| Crystal | Symmetry | Functional | Elastic stiffness C12 [GPa] |
|---|---|---|---|
| CoGe4N2O2P7Sr6 | P-3m1 | ML-r²SCAN | 44 |
| MnPV | Pnma | ML-r²SCAN | 115 |
| Ba2O16Zr7 | C2/c | ML-r²SCAN | 114 |
| AgCa2Pt3 | P6_3/mmc | ML-r²SCAN | 87 |
| C12H8Ag3N3O7 | P-1 | ML-r2SCAN+rVV10 | 22 |
| Co4O9Ta2 | P-3c1 | ML-r2SCAN+U | 156 |
| FNa5Pr4S16Si4 | I-4 | ML-r²SCAN | 29 |
| AgC2NiO6 | C2/c | ML-r2SCAN+U | 84 |
| PtSbSn | P2_13 | ML-r²SCAN | 80 |
| F13Mg3Mn | P-42m | ML-r2SCAN+U+rVV10 | 37 |
| In5Si2Y4 | P2/m | ML-r²SCAN | 43 |
| Ge8AlSi2 | C2/m | ML-r²SCAN | 41 |
| CoNi | Fd-3m | ML-r²SCAN | 180 |
| BaO6Ta2 | P-3 | ML-r²SCAN | 101 |
| AlCu4Ge3Sc2 | P3m1 | ML-r²SCAN | 78 |
| CCaSbY2 | P4/mmm | ML-r²SCAN | 33 |